Formula	Space group	Case	Method	Diffusion barrier [eV]
Sr2TiO4	I4/mmm	Sr migration by the vacancy mechanism, charge: 2, path: the easiest	ML-HSE06 on a learned potential's paths	1.63
HfPtS6	Pm	S migration by the interstitial mechanism, path: the easiest	ML-r2SCAN+rVV10 on a learned potential's paths	0.68
Ba3AsO	Pm-3m	O migration by the interstitial mechanism, path: the easiest	ML-r2SCAN+rVV10 on a learned potential's paths	0.58
CaIr₃Ga₄	P4/mmm, #123	gallium interstitial migration, path: the easiest	ML-r2SCAN on a learned potential's paths	0.50
K₁₄Cu₂O₉	P-3, #147	potassium interstitial migration, ion charge: 1, path: the easiest	ML-HSE06 on a learned potential's paths	0.45
Li₆MnS₄	P4₂/nmc, #137	manganese vacancy diffusion, ion charge: 1, path: the easiest	ML-r2SCAN+rVV10 on a learned potential's paths	1.07
Ba₂MgO₃	C2/c, #15	magnesium vacancy diffusion, ion charge: 2, path: the easiest	ML-r2SCAN on a learned potential's paths	3.12
Zn7CuO8	P-4	O migration by the vacancy mechanism, charge: -2, path: the easiest	ML-HSE06 on a learned potential's paths	1.09
AgZn₂GaS₄	P4/ncc, #130	silver vacancy diffusion, ion charge: 1, path: the easiest	ML-HSE06 on a learned potential's paths	1.16
Ba₄SrTa₆PtO₂₁	C2/c, #15	barium interstitial migration, ion charge: 2, path: the easiest	ML-r2SCAN on a learned potential's paths	2.29
La₂O₃	Ia-3, #206	lanthanum interstitial migration, ion charge: 3, path: the easiest	ML-HSE06 on a learned potential's paths	1.13
NiTiO3	P-1	Ni migration by the vacancy mechanism, charge: 2, path: the easiest	ML-HSE06 on a learned potential's paths	1.36
PbTiO₃	P4mm, #99	lead vacancy diffusion, ion charge: 2, path: the easiest	ML-r2SCAN on a learned potential's paths	2.53
LaPSe₄	P4₂, #77	phosphorus interstitial migration, ion charge: 2, path: the easiest	ML-r2SCAN on a learned potential's paths	0.64
MgTe₂	I4/mcm, #140	magnesium vacancy diffusion, ion charge: 2, path: the easiest	ML-HSE06 on a learned potential's paths	0.78
C₁₆H₁₈O₄	P2₁/c, #14	carbon vacancy diffusion, ion charge: 2, path: the easiest	ML-HSE06 on a learned potential's paths	0.99
Ca₂Cu₂Ag₆Pd	I4₁/amd, #141	copper vacancy diffusion, path: the easiest	ML-r2SCAN on a learned potential's paths	0.86
SrPu₃Si₄	P6₃/mmc, #194	silicon interstitial migration, path: the easiest	ML-r2SCAN on a learned potential's paths	0.73
Sr₂NiTeO₆	Fm-3m, #225	oxygen vacancy diffusion, ion charge: -2, path: the easiest	ML-HSE06 on a learned potential's paths	0.78
Ca₆B₇O₁₆	I-43d, #220	calcium vacancy diffusion, path: the easiest	ML-r2SCAN on a learned potential's paths	1.64
MgCd₂HgTe₄	P-4m2, #115	tellurium interstitial migration, path: the easiest	ML-r2SCAN+rVV10 on a learned potential's paths	0.19
CdF₂	I4₁/amd, #141	cadmium vacancy diffusion, ion charge: 2, path: the easiest	ML-HSE06 on a learned potential's paths	0.75
Ba₆Al₇O₁₆	I-43d, #220	barium vacancy diffusion, path: the easiest	ML-r2SCAN on a learned potential's paths	1.62
AlV₄Zn₂Cu₄Ir₅	Pmn2₁, #31	aluminum interstitial migration, path: the easiest	ML-r2SCAN on a learned potential's paths	0.76
SrBi₂F₁₂	P-1, #2	strontium interstitial migration, ion charge: 2, path: the easiest	ML-HSE06 on a learned potential's paths	1.43
CuBe2AlS4	Pc	Cu migration by the interstitial mechanism, charge: 1, path: the easiest	ML-HSE06 on a learned potential's paths	0.22
Ca₂Mg₂OF₆	Fd-3m, #227	fluorine vacancy diffusion, ion charge: -1, path: the easiest	ML-HSE06 on a learned potential's paths	0.46
Al₄In₂Sb₄AsP	Pm, #6	aluminum vacancy diffusion, ion charge: 3, path: the easiest	ML-HSE06 on a learned potential's paths	1.55
Ca₂Ge₇O₁₆	P-4b2, #117	calcium vacancy diffusion, ion charge: 2, path: the easiest	ML-HSE06 on a learned potential's paths	1.33
Sr₅Nb₄O₁₅	P-3c1, #165	strontium interstitial migration, ion charge: 2, path: the easiest	ML-r2SCAN on a learned potential's paths	0.36
Y₁₃C₆₇	P-1, #2	carbon interstitial migration, path: the easiest	ML-r2SCAN on a learned potential's paths	0.83
KCaAs₃O₉	P-6c2, #188	potassium vacancy diffusion, ion charge: 1, path: the easiest	ML-r2SCAN on a learned potential's paths	0.88